Estimated by a model fitted to DFT

Formula; Symmetry; System; Functional; Remark; Result
tetragonal ZrSiO4; No. 141; Br-for-O substitution paired with a Sc-for-Si substitution (Br_O–Sc_Si); ML-predicted HSE06 hybrid DFT; shallow levels aren't counted; trap level Et − Ev (3+/2+) 0.39 eV
β-Ga2O3; -; Br-for-O substitution paired with an O interstitial (Br_O–O_i); estimated HSE06 hybrid DFT; shallow levels aren't counted; trap level Et − Ev (2+/1+) 0.96 eV
rhombohedral LaAlO3; R-3c; F on O's site next to Y on Al's site; estimated HSE06 hybrid DFT; shallow levels aren't counted; trap level Et − Ev (2+/1+) 0.17 eV
monoclinic ZrO2; No. 14; C-for-Zr substitution paired with an O interstitial (C_Zr–O_i); ML-predicted HSE06 hybrid DFT; shallow levels aren't counted; trap level Et − Ev (0/2-) 2.26 eV
β-Si3N4; No. 176; Sc-for-Si substitution paired with a Se-for-N substitution (Sc_Si–Se_N); ML-predicted HSE06 hybrid DFT; shallow levels aren't counted; trap level Et − Ev (0/2-) 5.15 eV
HfSiO4; I41/amd; B on Hf's site next to interstitial K; estimated HSE06 hybrid DFT; shallow levels aren't counted; trap level Et − Ev (1+/0) 0.77 eV
4H-SiC; -; Pd-for-C substitution paired with a Ti-for-Si substitution (Pd_C–Ti_Si); ML-estimated HSE06 hybrid DFT; shallow levels aren't counted; trap level Et − Ev (1-/2-) 2.85 eV
zinc-blende GaAs; -; Cl-for-As substitution paired with an As vacancy (Cl_As–V_As); ML-estimated HSE06 hybrid DFT; shallow levels aren't counted; trap level Et − Ev (3+/1+) 0.14 eV
bixbyite Y2O3; -; Li-for-Y substitution paired with a Mo-for-Y substitution (Li_Y–Mo_Y); surrogate HSE06 hybrid DFT; shallow levels aren't counted; trap level Et − Ev (2+/1+) 0.61 eV
alpha-quartz SiO2; No. 154; Ga-for-Si substitution paired with the C interstitial (Ga_Si–C_i); surrogate HSE06 hybrid DFT; shallow levels aren't counted; trap level Et − Ev (1+/0) 3.61 eV
wurtzite GaN; P63mc; Cu on Ga's site next to interstitial Be; ML-HSE06 hybrid DFT; shallow levels aren't counted; trap level Et − Ev (1+/0) 0.57 eV
monoclinic HfO2; P21/c; vacancy of O next to interstitial Hf; ML-HSE06 hybrid DFT; shallow levels aren't counted; trap level Et − Ev (4+/3+) 3.27 eV
cubic CaF2; -; C-for-F substitution paired with a S-for-F substitution (C_F–S_F); ML-HSE06 hybrid DFT; shallow levels aren't counted; trap level Et − Ev (4+/2+) 4.01 eV
2H-WS2; No. 194; Cl-for-S substitution paired with the Be interstitial (Cl_S–Be_i); ML-HSE06 hybrid DFT; shallow levels aren't counted; trap level Et − Ev (1+/0) 1.03 eV
diamond cubic Si; -; Co interstitial paired with the Mn interstitial (Co_i–Mn_i); ML-HSE06 hybrid DFT; shallow levels aren't counted; trap level Et − Ev (1+/0) 0.81 eV
anatase TiO2; No. 141; C-for-Ti substitution paired with a Li-for-Ti substitution (C_Ti–Li_Ti); surrogate HSE06 hybrid DFT; shallow levels aren't counted; trap level Et − Ev (1-/3-) 1.66 eV
rutile GeO2; P42/mnm; Br on O's site next to F on O's site; ML-HSE06 hybrid DFT; shallow levels aren't counted; trap level Et − Ev (2+/0) 3.64 eV
bixbyite In2O3; Ia-3; Sn on In's site next to interstitial vanadium (V, which isn't a vacancy); ML-predicted HSE06 hybrid DFT; shallow levels aren't counted; trap level Et − Ev (3+/2+) 1.99 eV
wurtzite AlN; P63mc; Br on N's site next to W on Al's site; ML-estimated HSE06 hybrid DFT; shallow levels aren't counted; trap level Et − Ev (5+/4+) 0.82 eV
h-BN; -; Be-for-B substitution paired with an Y-for-B substitution (Be_B–Y_B); surrogate HSE06 hybrid DFT; shallow levels aren't counted; trap level Et − Ev (0/1-) 2.31 eV
zinc-blende CdTe; F-43m; interstitial C next to interstitial Cl; surrogate HSE06 hybrid DFT; shallow levels aren't counted; trap level Et − Ev (1+/1-) 0.85 eV
cubic ZnSe; -; Hf-for-Zn substitution paired with a Se interstitial (Hf_Zn–Se_i); ML-estimated HSE06 hybrid DFT; shallow levels aren't counted; trap level Et − Ev (2+/1+) 1.79 eV
cubic ZnTe; No. 216; N-for-Te substitution paired with the Be interstitial (N_Te–Be_i); ML-predicted HSE06 hybrid DFT; shallow levels aren't counted; trap level Et − Ev (1+/1-) 1.79 eV
2H-MoS2; P63/mmc; La on Mo's site next to Zr on Mo's site; ML-predicted HSE06 hybrid DFT; shallow levels aren't counted; trap level Et − Ev (1-/2-) 0.85 eV
diamond-cubic Ge; No. 227; Te at a substitutional site paired with the Li interstitial (Te_Ge–Li_i); ML-HSE06 hybrid DFT; shallow levels aren't counted; trap level Et − Ev (3+/1+) 0.44 eV
C; Fd-3m; Be on C's site next to Sc on C's site; surrogate HSE06 hybrid DFT; shallow levels aren't counted; trap level Et − Ev (1+/0) 0.75 eV
HfZrO4; Pc; Se on O's site next to interstitial N, an ordered alloy; ML-estimated HSE06 hybrid DFT; shallow levels aren't counted; trap level Et − Ev (7+/5+) 0.65 eV
α-Al2O3; No. 167; Ge-for-Al substitution paired with a S-for-O substitution (Ge_Al–S_O); estimated HSE06 hybrid DFT; shallow levels aren't counted; trap level Et − Ev (3+/1+) 1.04 eV
zinc-blende GaP; F-43m; Zn on Ga's site next to interstitial Co; ML-estimated HSE06 hybrid DFT; shallow levels aren't counted; trap level Et − Ev (0/1-) 2.22 eV
zinc-blende Si0.5Ge0.5; No. 216; Sb-for-Si substitution paired with the H interstitial (Sb_Si–H_i), an ordered alloy; ML-predicted HSE06 hybrid DFT; shallow levels aren't counted; trap level Et − Ev (2+/0) 0.06 eV